Machine-learning estimates for known or invented materials (not calculations):

Crystal, Symmetry, Case, Functional, Remark, Result
Yb5Eu5P6, C2/c, -, ML-r²SCAN, -, resistivity times mean free path 170 ×10⁻¹⁶ Ω m²
BaGa2SnS6, No. 1, at 300 K, ML-r²SCAN, -, frequency below which heat is carried (90%) 122 cm-1
NaTlSiBr3F5, No. 88, -, ML-r²SCAN shifted to the HSE06 gap, -, birefringence at long wavelengths 0.154
FrLiCdTe2, No. 119, -, ML-r²SCAN+rVV10 shifted to the HSE06 gap, -, refractive index at 589 nm (across c) 2.63
Lu7AlC8O28, No. 3, -, ML-PBE0, -, net magnetic moment 0.000 μB per atom
Cs2ZnHfS4, No. 70, -, ML-r²SCAN with spin–orbit coupling, -, r2SCAN gap with the coupling 3.63 eV
tetragonal ZnGeP2(110)/tetragonal ZnP2(001) heterostructure, -, -, ML-r²SCAN+rVV10 with HSE06 band edges, -, conduction offset (film less substrate) 0.14 eV
Ta14NbPd, Cmmm, -, ML-r²SCAN, -, rms Fermi velocity 4.34 ×10⁵ m/s
CoGaIn4S8, No. 216, -, ML-r²SCAN and PBEsol+U, -, largest longitudinal g 14 mV m/N
Ag6Sn5, P-1, -, ML-r²SCAN, -, absorption of a small sphere in water (700 to 1350 nm) 2.41 μm²/μm³
BiSb3Te6, No. 8, at 300 K, ML-r²SCAN+rVV10, -, heat capacity weighted anharmonic linewidth percent of frequency 3.17
Ti6IrCu2, P-62m, -, ML-r²SCAN, -, absorption of a small sphere in water (400 to 700 nm) 13.8 μm²/μm³
AgHgTeCl, No. 55, -, ML-r²SCAN, -, vibrational free energy (100 K) 3.9 meV/atom
CaCuSnS4, No. 6, -, ML-r²SCAN+rVV10, -, size of the spin polarisation at Fermi level 2.5 %
NiCaSc2F10, No. 139, -, ML-r²SCAN shifted to the HSE06 gap, -, birefringence at long wavelengths 0.0226
cubic LaTe(100) on a 4H SiC(10-10) substrate, -, -, ML-r²SCAN+rVV10 with HSE06 band edges, this method failed a lab check, hole barrier 1.52 eV